Estimates, from a fitted model

For each compound: ML-estimated band gap energy [eV]; ML-estimated heat of formation [eV per atom]; ML-estimated thermal conductivity [W/(m K)]; ML-estimated ε_∞; ML-estimated volume per atom [Å³]
Se<sub>0.7</sub>S<sub>0.3</sub> is 2.1, 0.00, 1.41, 7.1, 26.7
Sb1.7As0.3Se2.73S0.27 is 1.2, -0.24, 0.68, 14.5, 26.6
Sc<sub>2</sub>S<sub>1.5</sub>Te<sub>1.5</sub> is 0.9, -1.77, 2.40, 9.5, 24.9
Al<sub>0.75</sub>In<sub>0.25</sub>Sb is 1.4, -0.22, 9.2, 10.9, 30.1
Li2Ge0.15Si0.85TeO6 is 5.0, -2.15, 3.72, 3.03, 10.19
Ga<sub>0.18</sub>CaBr<sub>0.82</sub> is 2.0, -1.66, 7.6, 4.72, 30.4
NaVCuS4 (Imma) is 0.9, -0.82, 1.31, 7.6, 20.3
SbP0.05As0.95O3 is 3.6, -1.44, 1.56, 4.11, 16.17
Bi<sub>2</sub>SO<sub>10</sub>Te<sub>2</sub> is 3.7, -1.33, 1.04, 4.34, 14.74
Ir<sub>4</sub>InSe<sub>4</sub>Te<sub>4</sub> is 0.49, -0.40, 2.10, 16.1, 21.8
Mn<sub>1.75</sub>Ca<sub>0.25</sub>TeSe is 1.8, -0.81, 1.31, 7.9, 25.1
Sc<sub>7</sub>Mg<sub>3</sub>BrO<sub>13</sub> is 5.6, -3.63, 6.7, 3.73, 12.32
GeSb<sub>0.15</sub>V<sub>3.85</sub>Se<sub>8</sub> is 0.30, -0.78, 1.28, 13.0, 20.5
BaK₂GeTe₄ is 1.5, -1.06, 0.79, 5.7, 36.7
Cs<sub>0.02</sub>Rb<sub>0.98</sub>S<sub>2</sub>Bi is 1.3, -0.80, 0.74, 7.7, 29.0
Ag<sub>2</sub>KPO<sub>4</sub> is 3.2, -1.70, 1.16, 3.24, 14.43
PrYbS<sub>3</sub> is 1.7, -2.28, 1.29, 7.4, 22.9
Bi<sub>2</sub>Te<sub>2.48</sub>Se<sub>0.52</sub> is 0.23, -0.19, 1.09, 31.9, 33.0
KAg3O2 is 1.7, -0.54, 1.02, 4.79, 19.22
TiO1.95Te0.05 is 2.7, -3.20, 4.76, 6.3, 11.23
CrGeBr0.24Te2.76 is 0.42, -0.32, 1.40, 12.5, 27.3
Ba2GeBi4S10 is 1.6, -0.87, 0.495, 8.1, 26.0
Ba<sub>2</sub>B<sub>3.92</sub>Bi<sub>0.08</sub>H<sub>2</sub>O<sub>9</sub> is 4.7, -2.60, 1.97, 2.84, 11.49
PdCl<sub>1.75</sub>I<sub>0.25</sub> is 1.8, -0.59, 2.23, 5.2, 25.0